Neural-network predictions (not calculations)

Task: estimate the ML-r²SCAN+rVV10 result for Sr₂CoAs₁₂Se₂₁ (space group #15).
Answer: E_form -0.33 eV/atom

Task: estimate the ML-r²SCAN+rVV10 result for γ′-Cu₃Al (100) on a cubic RbF (100) substrate (remark: this method failed a lab check).
Answer: work of separation (WoS) 0.43 J m⁻²

Task: estimate the ML-r²SCAN with HSE06 band edges result for Be at the B position in SrB₂O₄ (space group #60) (remark: further charges may be stable).
Answer: (0/+) level relative to the valence band maximum 0.44 eV

Q: What does ML-r2SCAN give for a-Si₀.₅₂B₀.₂₇Ge₀.₁₄Ba₀.₀₇O₁.₈ (remark: a learned potential made the glass)?
A: The ε_s is 4.89.

Task: estimate the ML-r²SCAN+rVV10 result for the Hf (0001)–WSi₂ (001) interface (remark: this method failed a lab check).
Answer: interfacial cleavage energy 4.43 J m⁻²

Task: estimate the ML-r2SCAN result for the (011) face of Ca₈InCu₁₅Sn₉ (space group #63).
Answer: work function Φ 3.61 eV

Task: estimate the ML-r²SCAN+rVV10 with HSE06 band edges result for a perovskite YScO₃ (100)/tetragonal SrHCl (001) stack, fit 2.
Answer: valence band offset ΔE_v (positive if lower in SrHCl) -0.51 eV

Task: estimate the ML-r²SCAN with HSE06's shift result for a-Zr₀.₆₇Si₀.₃₃Ox (remark: a learned potential made the glass; this method failed a lab check).
Answer: predicted E_Tauc 5.35 eV

Task: estimate the ML-r2SCAN result for Ag3Pb on amorphous ZrO2 (remark: a learned potential made the glass).
Answer: work of separation with slabs frozen at the interface geometry 0.37 J m⁻²

Q: What does ML-r²SCAN+rVV10 with HSE06 band edges give for P21/c LaTaO4(100) on Fd-3m Lu2Sn2O7(110)?
A: The valence band offset ΔE_v (positive if lower in Lu₂Sn₂O₇) is 0.07 eV.

Q: What does ML-r2SCAN give for YTa2Ge2 (space group I4/mmm)?
A: The predicted band gap E_g is 0.00 eV.

Task: estimate the ML-HSE06 result for C₁₆H₁₈N₂Zn (space group #2).
Answer: predicted band gap E_g 3.41 eV